Output of a DFT surrogate for materials that may not exist (not simulated directly):

Within ML-RPBE, the (101̄3) facet of Ge₂PV₆ [P6̄2m] is found to have a HCOO adsorption energy (RPBE) of -2.74 eV. The (111) surface of PdAl2 [Fm-3m] was studied in ML-r2SCAN meta-GGA, where its E_ads(H) from r2SCAN equals -0.29 eV. The (101̄0) facet of EuNiSb₂ [P3̄m1] was studied in ML-r2SCAN meta-GGA, where its E_ads(H) from r2SCAN equals -0.21 eV. Within ML-RPBE, the (100) facet of Ag₅Ga₇Y [Imm2] is found to have an energy of carbon adsorption with the revised Perdew–Burke–Ernzerhof (RPBE) functional of 3.19 eV. Within ML-RPBE, the (010) surface of CBi [P21/c] is found to have an OH adsorption energy (RPBE) of 0.61 eV. The (101̄0) facet of Hf₅PdSn₃ [P6₃/mcm] was studied in ML-RPBE, where its OH adsorption energy (RPBE) equals -1.97 eV. The (101̄2) facet of AlGd₃Ni₈ [P6₃/mmc] was studied in ML-r2SCAN meta-GGA, where its E_ads of NH₃ (r2SCAN) equals -1.00 eV. Within an ML model of the study of adsorption in HSE06+D4 (starting from r²SCAN's structures), the (101) surface of Fe3Sn4 [C2/m] is found to have an adsorption energy of hydrogen from HSE06 with the D4 dispersion correction of -0.35 eV. Within ML-RPBE, the (101) facet of diiron boride (Fe₂B) [I4/mcm] is found to have an energy of chlorine adsorption with the revised Perdew–Burke–Ernzerhof (RPBE) functional of -1.26 eV. Within ML-RPBE, the (010) surface of Pd2MnAsS [Cc] is found to have an energy of nitrogen adsorption with the revised Perdew–Burke–Ernzerhof (RPBE) functional of 1.41 eV. The (111) facet of NbNi₄Rh [F4̄3m] was studied in ML-RPBE, where its energy of hydrogen adsorption with the revised Perdew–Burke–Ernzerhof (RPBE) functional equals -0.59 eV. Within ML-r2SCAN meta-GGA, the (001) facet of AuMgZn [Cmcm] is found to have an E_ads(O) from r2SCAN of -0.47 eV. The (110) facet of zinc germanium arsenide (ZnGeAs₂) [I4̄2d] was studied in an ML model of the study of adsorption in HSE06+D4 (starting from r²SCAN+rVV10's structures), where its adsorption energy of oxygen from HSE06 with the D4 dispersion correction equals 1.05 eV. Within ML-r2SCAN meta-GGA, the (110) facet of CdCuTa₂ [I4/mmm] is found to have an E_ads(N) from r2SCAN of -2.56 eV. Within ML-RPBE, the (201) facet of GaNi₂Y₂ [Cmmm] is found to have an energy of nitrogen adsorption with the revised Perdew–Burke–Ernzerhof (RPBE) functional of -0.80 eV. Within ML-r2SCAN meta-GGA, the (112̄) facet of PtRh₆Zn [C2/m] is found to have an E_ads of OOH (r2SCAN) of 3.30 eV. The (201̄) facet of As₄F₃Hg₂ [C2/m] was studied in an ML model of the study of adsorption in HSE06+D4 (starting from r²SCAN's structures), where its ΔE_ads(OH) at the HSE06-D4 level equals 0.70 eV. Within ML-RPBE, the (710) facet of Cu₉Pt₅ [C2/m] is found to have an energy of hydrogen adsorption with the revised Perdew–Burke–Ernzerhof (RPBE) functional of -0.37 eV. The (201̄) facet of CuGaLa [C2/m] was studied in ML-r2SCAN meta-GGA, where its E_ads(O) from r2SCAN equals -2.15 eV. Within ML-RPBE, the (110) surface of La4SnS3 [I4/mmm] is found to have an energy of oxygen adsorption with the revised Perdew–Burke–Ernzerhof (RPBE) functional of -1.22 eV. The (310) facet of CuPtZr₄ [I422] was studied in ML-r2SCAN meta-GGA, where its E_ads(H) from r2SCAN equals -1.18 eV. The (130) facet of CrOZr₃ [Cmcm] was studied in ML-r2SCAN meta-GGA, where its E_ads(H) from r2SCAN equals -1.27 eV. The (101) facet of La₁₅N₁₂RuS₂Y₃ [Pnnm] was studied in ML-RPBE, where its energy of hydrogen adsorption with the revised Perdew–Burke–Ernzerhof (RPBE) functional equals -0.77 eV. The (110) facet of Fe₁₃Rh₃ [P4/mmm] was studied in an ML model of the study of adsorption in HSE06 (starting from r²SCAN's structures), where its HSE06 adsorption energy of CH₃ equals 0.27 eV. Within ML-RPBE, the (310) facet of AlAu₄Fe [C2/m] is found to have an energy of oxygen adsorption with the revised Perdew–Burke–Ernzerhof (RPBE) functional of 0.09 eV. The (001) surface of Ba2Ag2GePd10 [I4/mmm] was studied in ML-r2SCAN meta-GGA, where its E_ads of NH₃ (r2SCAN) equals -0.84 eV. The (101̄0) facet of B₆HfTi₂ [P6/mmm] was studied in ML-RPBE, where its CO adsorption energy (RPBE) equals -1.91 eV. Within ML-r2SCAN meta-GGA, the (100) facet of Mo₅Ta₃Zr₂ [P4mm] is found to have an E_ads of NH₃ (r2SCAN) of -1.16 eV. Within ML-RPBE, the (101) facet of Pt₃SbSm [P4/nmm] is found to have a CO adsorption energy (RPBE) of -1.31 eV. Within ML-r2SCAN meta-GGA, the (115) facet of Al₄Cu₅GaNi₁₅Zr₃ [P4/mmm] is found to have an E_ads of NH₃ (r2SCAN) of -1.23 eV. The (213) surface of Ca2ScRu2 [I4/mmm] was studied in ML-RPBE, where its energy of nitrogen adsorption with the revised Perdew–Burke–Ernzerhof (RPBE) functional equals -1.24 eV. Within ML-RPBE, the (001) facet of MnNi₄ [P2/m] is found to have an energy of hydrogen adsorption with the revised Perdew–Burke–Ernzerhof (RPBE) functional of -0.37 eV.